Properties predicted by machine learning for real and hypothetical materials (not simulated directly).

compound & symmetry & method & estimated minimum vertical gap between the valence and conduction bands [eV] \\
\hline
Lu$_{10}$Si$_2$O$_{19}$ & Cmc2$_1$ & ML-HSE & 5.4 \\
RbAlH2 & Cmcm & ML-HSE & 1.5 \\